Rough figures, taken from calculations and perturbed at random.

What does approximate r²SCAN give for the energy to move the impurity from the Si0.75Ge0.25 interior to the silicon interior of the Si/Si0.75Ge0.25(001) heterojunction with H incorporated interstitially at the interface (areal density 1.66 × 10¹⁴ cm⁻²) (remark: the alloy is an ordered stand-in)? -0.01 eV.
Based on approximate r²SCAN, the ΔE for solute transfer (bulk GaN → bulk Al0.25Ga0.75N) for Zn_Al or Zn_Ga at the Al0.25Ga0.75N/GaN(0001) interface (areal density 2.85 × 10¹⁴ cm⁻²) is estimated at about 0.1 eV.
Approximate HSE06 | the Cu interstitial at the interface between Si0.75Ge0.25 and the Si(110) substrate (areal density 1.19 × 10¹⁴ cm⁻²) (remark: the alloy is an ordered stand-in) | transfer energy from bulk Si to bulk Si0.75Ge0.25 | 0.18 eV
Approximate HSE06 | Sb_As or Sb_P at the In0.5Ga0.5P/GaAs(001) interface (areal density 1.56 × 10¹⁴ cm⁻²) | ΔE for solute transfer (bulk GaAs → bulk In0.5Ga0.5P) | 0.0 eV
The approximate HSE06 value of the transfer energy from bulk Si to bulk Si0.75Ge0.25 for Li as an interstitial at the interface of Si0.75Ge0.25 on Si(110) (1.19×10¹⁴ per cm²) (remark: the alloy is an ordered stand-in) is -0.10 eV.
